Estimated by a model fitted to DFT

ZrPtGe(100) [Pnma] with a MoP2(010) [Cmc21] overlayer | ML-r2SCAN+rVV10 | work of separation: 3.19 J/m2
Pd2Si(0001) [P-62m] with an Ir(111) [Fm-3m] overlayer | ML-r2SCAN+rVV10 | work of separation: 4.01 J/m2
I4/mmm TiAl3(001) on P21/m ZrSe3(101) | ML-r2SCAN+rVV10 (remark: this method failed a lab check: work of separation) | work of separation: 2.06 J/m2
R-3m NaYS2(10-14) on P-43m Cu3NbS4(100) | ML-r2SCAN+rVV10 | work of separation: 0.95 J/m2
LaAlO3(10−14) (rhombohedral perovskite structure) covered by Ca(001) | ML-r2SCAN+rVV10 (remark: this method failed a lab check: a work of adhesion's change between two substrates) | work of separation: 1.19 J/m2
Ca-ended CaSnO3(010) (orthorhombic perovskite structure) covered by Cu3Au(111) | ML-r2SCAN+rVV10 (remark: this method failed a lab check: a work of adhesion's change between two substrates) | work of separation: 0.96 J/m2
Ba3As2O8(0001) [R-3m] with a NbSi2(0001) [P6222] overlayer | ML-r2SCAN+rVV10 (remark: this method failed a lab check: work of separation) | work of separation: 0.62 J/m2
Ta2GaC(0001) [P63/mmc] with a ScSe(100) [Fm-3m] overlayer | ML-r2SCAN+rVV10 | work of separation: 2.25 J/m2
Pm-3m LuMg(110) on Fm-3m Ag(111) | ML-r2SCAN+rVV10 | work of separation: 2.43 J/m2
ZnTe(100) [F-43m] with an ErSb(100) [Fm-3m] overlayer | ML-r2SCAN+rVV10 (remark: this method failed a lab check: work of separation) | work of separation: 0.89 J/m2
V2C(110) [Pbcn] with a TbHg(110) [Pm-3m] overlayer | ML-r2SCAN+rVV10 | work of separation: 3.38 J/m2
GeTe(111) [Fm-3m] with a Rb2S3(110) [Cmc21] overlayer | ML-r2SCAN+rVV10 | work of separation: 0.45 J/m2
BaPdS2(110) [Cmcm] with a SrBi2Ta2O9(110) [Cmc21] overlayer | ML-r2SCAN+rVV10 | work of separation: 0.93 J/m2
Hf(0001) on V2C(111) (ζ-Fe2N structure) | ML-r2SCAN+rVV10 (remark: this method has passed no lab check, and failed one on pairs that react) | work of separation: 4.23 J/m2
YAg(110) [Pm-3m] with a MoO2(100) [P21/c] overlayer | ML-r2SCAN+rVV10 | work of separation: 2.65 J/m2
I4/mcm Hf2Si(001) on I41/amd WB(001) | ML-r2SCAN+rVV10 | work of separation: 4.72 J/m2
InTaO4(110) [P2/c] with a CsBr(110) [Pm-3m] overlayer | ML-r2SCAN+rVV10 | work of separation: 0.47 J/m2
MgB-ended MgB2(10−14) (aluminium diboride structure) covered by AgMg(110) | ML-r2SCAN+rVV10 (remark: this method has passed no lab check, and failed one on pairs that react) | work of separation: 1.94 J/m2
MgPd(110) [Pm-3m] with a MoP(10-11) [P-6m2] overlayer | ML-r2SCAN+rVV10 | work of separation: 2.86 J/m2
CoB(210) [Pnma] with an YMg(110) [Pm-3m] overlayer | ML-r2SCAN+rVV10 | work of separation: 3.41 J/m2
Fm-3m LiI(110) on I4/mmm SnF4(001) | ML-r2SCAN+rVV10 | work of separation: 0.29 J/m2
BaPd(010) [Cmcm] with a WB(112) [I41/amd] overlayer | ML-r2SCAN+rVV10 | work of separation: 1.81 J/m2
LiC(101) [Immm] with an Ag2O(110) [Pn-3m] overlayer | ML-r2SCAN+rVV10 | work of separation: 1.3 J/m2
BaNb7O9(001) [P4/mmm] with a BaPd(010) [Cmcm] overlayer | ML-r2SCAN+rVV10 | work of separation: 0.94 J/m2